Estimated by a model fitted to DFT

Within surrogate r2SCAN+rVV10, Pm-3m HfIr3(100) on Pa-3 RuTe2(100) (remark: this method failed a lab check: work of separation) is found to have a work of separation of 2.89 J/m².

the orthorhombic MoP2 (111)/cubic Cu (111) interface was studied in surrogate r2SCAN+rVV10, where its work of separation equals 2.72 J/m².